crystal; symmetry; functional; remark; estimated band gap [eV]
CaMnCuF6; I4/mmm, no. 139; ML-HSE06; -; 3.03
Sm2MgPtO6; P21/c, no. 14; ML-HSE06; 4f levels left out; 3.97
Ba4Zr2Sc3AsS11; I4132, no. 214; ML-evGW0; -; 1.66
Nd2Au3SbO6; R-3c, no. 167; ML-HSE06; 4f levels left out; 2.32
O3-cobalt(IV) oxide; -; ML-HSE06; -; 2.40
Cs3K9SiTe3F10; R32, no. 155; ML-HSE06; -; 3.31
SnGeCl4; Pnma; ML-HSE06; -; 4.13
La2PdSiO6; P21/c, no. 14; an ML model of an optimally tuned hybrid with spin-orbit coupling; -; 3.60